| Crystal | Functional | Remark | Conduction band lineup (Hg0.6875Mg0.3125Te measured from Cd0.75Mg0.25Te) [eV] |
|---|---|---|---|
| CdxMg1−xTe (x = 0.75)/HgxMg1−xTe (x = 0.6875) heterojunction on MgTe(001) | ML-HSE06+SOC | this method failed a lab check | -0.79 |